# Properties predicted by machine learning for possibly hypothetical materials (not first-principles results)

Compound & Space group & Case & Theory & Surface energy per unit area [J/m²] \\
\hline
Sr₃Sc₃Zn₈(101̄4) surface & #166 & - & ML-r2SCAN+rVV10 & 1.01 \\
Hf₂TcRu(211) surface & #225 & - & ML-r²SCAN & 2.83 \\
Sr5Zr2FeSi3Ge & Amm2 & (101) surface & ML-r²SCAN & 0.76 \\
ordered GeTe₀.₇₅Se₀.₂₅(101̄1) surface & #160 & - & ML-r2SCAN+rVV10 & 0.40 \\